* TaMo3Te2Se6 in P1: ML-r2SCAN+rVV10 predicted band gap with SOC 0.0 eV
* Y-Rh-Ga compound YRhGa5 in P4/mmm, (100) surface plane: ML-r²SCAN azimuthally averaged tensile surface stress 1.6 N/m